Surrogate-model predictions

With ML-estimated HSE06, we obtain for Ga on Si's site next to P on Si's site in beta-Si3N4 (P63/m) a binding energy (> 0 is attractive) for (Ga_Si-P_Si)^0 from Ga_Si^- + P_Si^+ of 0.75 eV.

With estimated HSE06, we obtain for a Ba–In defect pair (Ba_Ga–In_Ga) in wurtzite GaN (P6_3mc, No. 186) (remark: shallow levels aren't counted) an E(0/-) - E_VBM of 1.06 eV.

With ML-r²SCAN, we obtain for vanadium hopping between interstitial positions in HfO2 (P2_1/c, No. 14) (monoclinic, doubly positive) a migration barrier of 2.97 eV.

With surrogate HSE06, we obtain for C on Te's site next to Mg on Zn's site in ZnTe (F-43m) a binding energy (> 0 is attractive) for neutral defects of 0.45 eV.